Estimates, from a fitted model

For each compound: ML-estimated band gap E_g [eV]; ML-estimated formation enthalpy [eV/atom]; ML-estimated total thermal conductivity [W/(m K)]; ML-estimated tensile modulus [GPa]
Mn2.1Zn0.9P2 is 1.11 -0.52 4.46 110
In2HgSe0.03S3.97 is 1.75 -0.63 1.72 59
RbScMo0.8W1.2O8 is 3.88 -2.55 2.27 48
ZnBe2S3 is 4.33 -1.14 13.5 130
Pb0.7Ag0.3Se is 0.33 -0.39 0.469 48
gallium metaphosphate is 7.30 -2.41 3.21 68
AsOBr is 3.47 -0.94 1.82 26
CsInSn2O6 is 3.26 -1.96 4.28 150
BaGdCl4.8Br0.2 is 5.79 -2.75 1.02 39
LiCaAl0.96Fe0.04F6 is 7.01 -3.84 3.95 90
Mg1.96Cd0.04Ga2Se5 is 2.38 -1.08 2.86 51
CeC6N9 is 3.46 0.00 5.5 43
TlAuO3 is 1.94 -0.47 4.33 90
GaAs0.79P0.21 is 1.68 -0.44 12.8 120
Rb2.91Cs0.09BS3 is 3.45 -1.21 0.73 18
Zn1.02Cu2.02Si0.41Ag0.04Ge0.57Se4 is 1.58 -0.46 1.67 74
Rb2GeSrO4 is 4.73 -2.33 1.46 58
Ge(SO3)2 is 5.79 -1.43 4.76 45
PtHg3(SCl2)2 is 2.32 -0.60 0.64 26
CuC0.952S0.9N0.952Br0.1 is 3.82 0.14 2.03 39
RbLaGeS4 is 3.44 -1.53 1.05 34
SnInGe3Te6 is 0.54 -0.23 0.54 38
NaGeAsS4 is 2.46 -0.60 1.19 27
K3NaSn2O6 is 3.78 -1.92 2.13 80
RbH2(BrO3)3 is 5.15 -0.45 1.00 28
SnS16Cl4 is 2.43 -0.20 1.45 15
EuCuSiAuS4 is 2.30 -1.06 0.91 62
Ga1.9Cu0.08S2.92 is 2.65 -0.98 2.94 65
Cs4Cu3La9O17 is 3.09 -2.89 1.23 90
Be4Ti2O7(OH)2 is 4.09 -2.75 5.4 170
Cs4Fe2O5 is 2.57 -1.69 1.43 40
Rb3CuPHClO5 is 2.98 -1.98 1.33 37